Compound & Symmetry & Case & Method & Remark & Result \\
\hline
(01-18)-oriented rhombohedral ordered Zr0.2Ti0.8C surface & R-3m & - & ML-RPBE & - & RPBE-calculated carbon adsorption energy ΔE_C* 1.96 eV \\
hexagonal Pd2BiSb & P-6m2 & - & ML-r²SCAN & - & shear modulus 28.9 GPa \\
La2O3-TiO2-Ta2O5 glass (molar ratio 44.4:38.7:16.9) & - & - & ML-r²SCAN & a learned potential made the glass & formation energy per atom -3.31 eV/atom \\
monoclinic CeY5P6 & C2/m & - & ML-r²SCAN & - & formation energy -1.87 eV/atom \\
trigonal ordered MoSe1.5S0.5 & P3m1 & point defect F_Se & ML-r2SCAN+rVV10 with HSE06 band edges & further charges may be stable & (0/+1) defect level above the top of the valence band 0.63 eV \\
amorphous As16Si19Ga13S52 & - & - & an ML model of a learned potential & - & ρ_mass 2.60 g/cm3 \\
(011)-oriented orthorhombic BaSO4 surface & Cmcm & - & ML-r²SCAN & - & ionization potential (IP) 6.50 eV \\
Sr2Ga3Al5 & P-4m2 & - & ML-r²SCAN & - & formation energy -0.35 eV/atom \\
4H-SiC with a Mg0.8Nb0.2O1.8N0.2 overlayer & - & - & ML-r2SCAN with hybrid band edges & a learned potential made the glass; this method failed a lab check & conduction-band offset (Mg0.8Nb0.2O1.8N0.2 minus 4H-SiC) 0.15 eV \\
Si0.78B0.11Al0.07Zr0.04O0.62N0.86 glass & - & - & ML-r2SCAN with HSE06's shift & a learned potential made the glass; this method failed a lab check & estimated optical band gap (Tauc) 4.02 eV \\
4H-SiC with a SnO overlayer & - & - & ML-r2SCAN with hybrid band edges & a learned potential made the glass; this method failed a lab check & conduction-band offset (SnO minus 4H-SiC) 0.12 eV \\
orthorhombic GeTe & Pnma & absolute temperature 300 K & ML-r2SCAN+rVV10 & - & isotope-pure lattice thermal conductivity (LTC) 3.4 W/(m K) \\